AlO0.06N0.94 displays an ML-estimated C_11 of 448 GPa.